Estimated by a model fitted to DFT

## rhombohedral LiTaO$_3$, selenium interstitial migration, neutral
ML-r2SCAN results
migration barrier: 0.78 eV

## MgO, boron interstitial migration, +1 charge state
ML-predicted r2SCAN results
migration barrier: 2.08 eV